Approximate values from a learned model (not calculations)

Compound  Symmetry  Method  Spin polarisation of the current [%]
EuCoGe3  I4mm  ML-r²SCAN  -11
V2Cr4Al3C3  C2/c  ML-r²SCAN  -5
Gd2Al  Pnma  ML-r²SCAN  15
TiNb12V4Co3S16  P4/mmm  ML-r²SCAN  -12
Nb2FeIr7Ru3  C2/m  ML-r²SCAN  -3
Mo2VIr2CuAl2  P-4m2  ML-r²SCAN  -4
In3Co8Zn  R3m  ML-r²SCAN  70
Ba4HfAlFe5Mo  C2/c  ML-r²SCAN  16
Mg3Ru4Si  Pmmm  ML-r²SCAN  8
Ba12Al4V12CrRh3O48  Im-3m  ML-r2SCAN+U  98
Co2NiIrB  P4/mmm  ML-r²SCAN  18
Fe5RuPt6  Immm  ML-r²SCAN  45
Ti4Ga3Cu4Ir2  P3m1  ML-r²SCAN  6
CoMn2B4  Immm  ML-r²SCAN  8
Mg3Cu2  P4/mbm  ML-r²SCAN  16
Fe5Ni6Bi  Immm  ML-r²SCAN  74
Ni2HfSe3  P21/m  ML-r2SCAN+rVV10  -2
CuCr(PO4)2  P-1  ML-r2SCAN+U  100
MnCd  Pm-3m  ML-r²SCAN  38
SrMnAcO6  P312  ML-r2SCAN+U  99
MnIn2GaCuPd  F-43m  ML-r²SCAN  40
Co5Tc2O12  C2/m  ML-r²SCAN  -27
Ce3Co11Te4  P6/mmm  ML-r²SCAN  39
Cr3Rh3O11  Cmcm  ML-r2SCAN+U  85